ML-r2SCAN+rVV10 predicts that FrLuSe2 (R-3m, no. 166) (temperature: 300 K) has a median group velocity vg of the heat carriers of 1.51 km s⁻¹.

ML-r2SCAN+rVV10 gives RuAl(110) on ScB2(10−11) (aluminium diboride structure) an interfacial distance of 1.83 Å.

ML-r2SCAN shifted to the HSE06 gap gives Na6O23Si10 (P-62m, no. 189) a refractive-index anisotropy at 589 nm of 0.0061.

ML-r2SCAN gives Na4PaNp3N8 (R-3m) a formation enthalpy with spin-orbit coupling of -1.26 eV per atom.

ML-r2SCAN+U gives EuFeO6Se (P-31c, no. 163) (temperature: 300 K) a frequency at which the normalised accumulated lattice thermal conductivity reaches 50% of 68.9 cm^-1.

ML-r2SCAN predicts that Ho5In2NbTa4Ti4 (P4/mmm, no. 123) has an interband contribution to ε2 at 2 eV of 18.5.

ML-r2SCAN+rVV10 gives AlCrTe2 (R-3m) an atomic volume of 24.4 Å^3/atom.

ML-r2SCAN gives HLiO3Zr (P2_12_12_1, no. 19) a ΔE to next CB of 0.02 eV.

ML-r2SCAN gives MgRuAl (P63/mmc) a ρ of 5.47 g/cm³.

ML-r2SCAN+U predicts that Ba2H6NiO6 (P2_1/c, no. 14) has a saturation magnetic polarisation Js of 0.040 T.

ML-r2SCAN predicts that Ca3CdTa3 (C2/m, no. 12) has a Young's modulus (Y) of 63 GPa.

ML-r2SCAN+U gives Cs3Fe3I4Nb2O21 (P2/c, no. 13) a mean-field ordering temperature of 157 K.

ML-r2SCAN gives In6O8RuSi2 (Fm-3m, no. 225) a mean-field ordering temperature of 46 K.

ML-r2SCAN predicts that Ca2In5Zn (I4/mmm, no. 139) has an interband contribution to ε2 at 2 eV of 14.0.

ML-r2SCAN+rVV10 predicts that CaPt2Sn2 (P2_1/m, no. 11) has a r.m.s. Fermi speed of 6.68 ×10⁵ m/s.

ML-r2SCAN with HSE06 band edges predicts that a Zn vacancy (VZn) in Be7S8Zn2 (P-4m2, no. 115) (remark: further charges may be stable) has a (0/−1) defect level below the bottom of the conduction band of 2.33 eV.

ML-r2SCAN+U predicts that Al8Cu6F12O25Ta12 (Cmcm, no. 63) has an energy separation to the next conduction band of the same spin of 0.02 eV.

ML-r2SCAN+rVV10 shifted to the HSE06 gap predicts that BaBi2O4 (R-3m, no. 166) has a refractive index at 589 nm of 2.23.

ML-r2SCAN predicts that Mg2O6PYb (R3, no. 146) has a net magnetization of 0.082 Bohr magnetons per atom.

ML-r2SCAN+rVV10 gives B5ClH7O2Pt (P-4, no. 81) a VB1–VB2 splitting of 0.004 eV.

ML-r2SCAN gives LaMn2O12Sr3Ti2 (R-3m, no. 166) a m*_DOS,h of 1.83 m0.

ML-r2SCAN predicts that HfTa2Bi (Cmcm) has a R(650 nm) of 51.4 %.

ML-r2SCAN predicts that AlF3 (P2_12_12, no. 18) (temperature: 300 K) has a median group velocity vg of the heat carriers of 3.87 km s⁻¹.

ML-HSE06 gives the (100) surface of ZrFeO3 (Pnma) (from the bulk band edges) a conduction band minimum below the vacuum level of 2.13 eV.

ML-r2SCAN predicts that Co3Fe8Hf3InPt6 (R3m, no. 160) has a stiffness coefficient c12 of 153 GPa.

ML-r2SCAN+U and HSE06 predicts that CrMg3NO7 (R3, no. 146) has a largest longitudinal piezoelectric stress constant of 0.71 C/m².

ML-r2SCAN gives Cu10Hg5Ge5Te10Se6S4 (C2/c) (at 300 K) a lattice thermal diffusivity αL of 0.56 mm²/s.

ML-r2SCAN predicts that CaLi9O7Pt3 (P4/mmm, no. 123) has a lowest plasma frequency ωp of 0.12 eV.

ML-r2SCAN+rVV10 and r2SCAN gives Zn3Te2S (Cc) a stiffness coefficient c66 of 31.2 GPa.

ML-r2SCAN predicts that Ag6Au25Pt4Zr10 (P4/nmm, no. 129) has a cohesive energy of 4.57 eV per atom.

ML-r2SCAN gives MgO3Zn2 (Cc, no. 9) (temperature: 300 K) a frequency at which the normalised accumulated lattice thermal conductivity reaches 90% of 158 cm^-1.

ML-r2SCAN gives Ga5In4Pd4 (P-1, no. 2) a −Re(ε)/Im(ε) at a wavelength of 633 nm of 0.61.